Neural-network predictions for known or invented materials (not simulated directly)

YSn2Si2 (space group I4/mmm)
functional: ML-r²SCAN
intrinsic resistivity at 300 K: 20.7 micro-ohm cm